Rough figures, taken from calculations and perturbed at random

4H-SiC, B_Si-Mg_Si pair by approximate HSE06 (remark: B_Si–Mg_Si can rearrange into a lower defect) => thermodynamic -1/-2 level above the valence band 0.85 eV